Estimates, from a fitted model

ML-estimated Debye temperature [K]
lutetium tin germanide (LuSn₅Ge) is 200
iron platinum selenide (FePt₂Se₂) is 220
Re-Mo compound Re₀.₇Mo₀.₃ is 360
Mn₂.₆₆Rh₅Si₀.₂B₁.₈ is 360
aluminum molybdenum nitride (Al₂Mo₃N) is 380
Pb0.6Sn0.37Se0.63Te0.4 is 180
Cu₁.₃₅Ag₀.₆₅ZnSnSe₄ is 230
MnSnIr2 is 250
Rb3TeBr7 is 130
cerium platinum arsenide (CePt₆As₆) is 230
lanthanum chromium carbide (LaCrC₂) (Amm2) is 420
NiPt3 is 280
Ce-Al-Co compound CeAl₂Co₂ is 350
Pb-Rh compound Pb₂Rh₃ (P6₃/mmc) is 230
lithium iron silicide (LiFeSi) is 470
Ga0.93V1.85Y0.15 is 420
Nb0.9Hf0.1 is 240
Y-Ag-Mo compound YAgMo₂ is 260
LaAl3Cu is 410
lanthanum iron antimonide (La₀.₆₃Fe₀.₃₇Sb) is 240
yttrium selenide (Y₂Se₃) is 250
CaGe₂Te₂ is 220
lanthanum gallium selenide (La₃GaSe₆) is 230
iron niobium selenide (FeNbSe₃) is 230
Zr-Co-Pt compound Zr₇Co₃Pt₈ is 270
Ca0.3Sr0.7Pd3P is 230
europium tin manganese fluoride (EuSn₀.₉₅Mn₀.₀₅F₇) is 270
Fe0.28Al0.72 is 580
NbBi3 is 150
gold sulfide (Au₂S₃) is 160
YGeBi is 230
Zr2Bi is 200